# ML estimates for real and hypothetical materials (not simulated directly)

tetragonal CaMg₂Si₂ (I4/mmm, tetragonal) | ML-optB86b-vdW | estimated band-gap energy 0.0 eV
tantalum oxynitride (100) [P2₁/c]/lanthanum oxide (0001) [P3̄m1] | ML-r2SCAN+rVV10 with HSE06 band edges | VBO (TaON relative to La₂O₃) 0.4 eV
amorphous silicon germanium aluminum oxide (Si₀.₆₂Ge₀.₂₅Al₀.₁₃O₁.₉₃₅) | ML-r2SCAN with HSE06's shift (remark: a learned potential made the glass; this method failed a lab check) | estimated optical gap E_opt from Tauc extrapolation 5.7 eV
amorphous Al40Fe31Ta29 oxide | ML-r2SCAN with HSE06's shift (remark: a learned potential made the glass; this method failed a lab check) | estimated optical gap E_opt from Tauc extrapolation 4.4 eV
NbGa2As2SeS (Pnma) | ML-r²SCAN | formation energy per atom -0.6 eV/atom
monoclinic La₂O₉Sc₅ (C2/m, monoclinic) | ML-r²SCAN | bulk modulus B_0 168 GPa
Ga₀.₈Si₀.₂O₁.₆ on InGaP₂ | ML-r2SCAN with hybrid band edges (remark: a learned potential made the glass; this method failed a lab check) | conduction band offset (CBO, Ga₀.₈Si₀.₂O₁.₆ relative to InGaP₂) 0.5 eV
ScIn₃ deposited on aluminum phosphide (001) | ML-r²SCAN | interface energy per unit area 0.5 J/m²
neodymium nitride (100) [Fm3̄m]/InGaSb₂(001) [P4̄m2] [zincblende (100)] interface | ML-r2SCAN+rVV10 (remark: this method failed a lab check) | separation work 1.0 J/m²
monoclinic Ge₂PdTi₂ (C2/m, monoclinic) | ML-r²SCAN | formation energy per atom -0.6 eV/atom
potassium magnesium fluoride (100) [Pm3̄m]/silicon(111) [Fd3̄m], coincidence cell 4 | ML-r2SCAN+rVV10 with HSE06 band edges | VBO (KMgF₃ relative to Si) -5.3 eV
DyCrO3 (Pnma) | ML-r2SCAN+rVV10 (remark: 4f levels left out) | estimated band-gap energy 2.6 eV
orthorhombic LuO₄P (Pnma, orthorhombic) | ML-HSE06 | ε_∞ 3.0
tetragonal Fe₁₁Nb₂Ti₂Zr₈ (P4/mmm, tetragonal) | ML-HSE06 | estimated band-gap energy 0.0 eV
cubic CoO₆Sr₂Ta (Fm3̄m, cubic), cobalt vacancy, optimal growth conditions for forming the defect | ML-r2SCAN with HSE06 band edges (remark: further charges may be stable) | E_form (E_F at midgap) 3.4 eV
amorphous Hf40Sb33Ta27 oxide | ML-r2SCAN with HSE06's shift (remark: a learned potential made the glass; this method failed a lab check) | estimated optical gap E_opt from Tauc extrapolation 4.5 eV